Surrogate-model predictions

RbLuS2 (10-14)/Sr2NI (10-14) interface; surrogate r2SCAN+rVV10; W_sep: 1.05 J/m^2
MgCu2 (100)/MgPd (100) interface; surrogate r2SCAN+rVV10; W_sep: 2.99 J/m^2
NbSb2 (10-1)/NbIr (101) interface; surrogate r2SCAN+rVV10; W_sep: 2.57 J/m^2
Ta (110)/ErMg (111) interface; surrogate r2SCAN+rVV10; W_sep: 2.88 J/m^2
Pm-3n Mo3Ga(111) on Pbcn MgTe2O5(010); surrogate r2SCAN+rVV10 (remark: this method failed a lab check: work of separation); W_sep: 2.15 J/m^2
Ti (0001)/Si (110) interface; surrogate r2SCAN+rVV10 (remark: this method failed a lab check: work of separation); W_sep: 3.94 J/m^2
LaMg3 (110)/Ir (111) interface; surrogate r2SCAN+rVV10; W_sep: 3.87 J/m^2
IrO2 (110)/YP (100) interface; surrogate r2SCAN+rVV10; W_sep: 2.02 J/m^2
Ti5Te4 (110)/CdSnAs2 (110) interface; surrogate r2SCAN+rVV10 (remark: this method failed a lab check: work of separation); W_sep: 0.74 J/m^2
FePd (101)/V3S (110) interface; surrogate r2SCAN+rVV10; W_sep: 3.17 J/m^2
PdGa (110)/RuIn3 (001) interface; surrogate r2SCAN+rVV10 (remark: this method failed a lab check: work of separation); W_sep: 2.44 J/m^2
Co2MnGe (100)/BiTi8O7 (010) interface; surrogate r2SCAN+rVV10; W_sep: 2.95 J/m^2
Fm-3m VN(100) on P-4m2 AlGaAs2(001) [zincblende (100)]; surrogate r2SCAN+rVV10 (remark: this method failed a lab check: work of separation); W_sep: 1.13 J/m^2
K2PtS2 (011)/PbS (100) interface; surrogate r2SCAN+rVV10; W_sep: 0.38 J/m^2
P213 CoSi(110) on I-42d CdSnAs2(110); surrogate r2SCAN+rVV10 (remark: this method failed a lab check: work of separation); W_sep: 1.4 J/m^2
Y2BiO2 (101)/VNi3 (001) interface; surrogate r2SCAN+rVV10; W_sep: 2.17 J/m^2